| formula | space group | system | theory | result |
|---|---|---|---|---|
| C₂₆H₃₂B₂ | P1̄ | - | ML-r2SCAN+rVV10 | estimated smallest direct gap 2.96 eV |
| Tl₂CeCl₆ | P2₁2₁2 | - | ML-r2SCAN shifted to the HSE06 gap | refractive index at 589 nm for light polarized along c 2.21 |
| C₁₀H₇Br₂RhO₂ | P1̄ | - | ML-r2SCAN+rVV10 shifted to the HSE06 gap | α at 589 nm (direct transitions only) 0.0 per μm |
| Mg₃TiNiO₆ | R3̄c | at 300 K | ML-r2SCAN+U | κph ∥ c 6.8 W/(m K) |
| AlNb₃O₆ | P6₃/mcm | - | ML-hybrid DFT (HSE06) | n_max − n_min 1.154 |
| Sc2Ru5Ge | Pbam | - | ML-DFT (r2SCAN) | intensity reflection coefficient at 550 nm 56.6 % |
| Pd₃SbBi | C2/m | - | ML-DFT (r2SCAN) | binding energy per atom relative to free atoms (SOC included) 3.61 eV/atom |
| In₄Ga₃SnPd₁₄Au₃ | P4/mmm | - | ML-DFT (r2SCAN) | density ρ 11.7 g/cm^3 |
| Bi2GeMnO6 | C2 | - | ML-hybrid DFT (HSE06) | estimated smallest direct gap 2.95 eV |
| Ag2In2TeS3 | C2 | - | ML-r2SCAN+rVV10 | C44 16.3 GPa |
| P4/nmm SmSF(001) on P-3m1 MgI2(0001) | - | - | ML-r2SCAN+rVV10 | interface dipole potential 0.23 eV |
| Mn₅Rh | Amm2 | - | ML-DFT (r2SCAN) | D(EF) with spin-orbit interaction 0.613 per eV per atom |
| Be₂NpO₂(PO₄)₂ | C2/m | - | ML-DFT (r2SCAN) | energy difference from the first conduction band to the next with the same spin 0.04 eV |
| Mg₂Cu₃Si₃NiPd₃ | P4/mmm | - | ML-DFT (r2SCAN) | intensity reflection coefficient at 650 nm 63.7 % |
| BaTaCuIn₅ | Imm2 | - | ML-DFT (r2SCAN) | tensile modulus 84 GPa |
| Y₂IrAl₄Ge₂ | I4/mmm | - | ML-DFT (r2SCAN) | C33 189 GPa |